Predictions of a model fitted to DFT (not calculations)

CsCdInBr6 (P312)
functional: ML-r²SCAN+rVV10
predicted bandgap energy: 3.3 eV

Rh3Ga2Sn (P4/mmm)
functional: ML-r²SCAN
predicted bandgap energy: 0.0 eV

LaScCu2Ge2 (P-3m1)
functional: ML-r²SCAN
predicted bandgap energy: 0.0 eV

Ti5Al3O (P63/mcm)
functional: ML-r²SCAN
predicted bandgap energy: 0.0 eV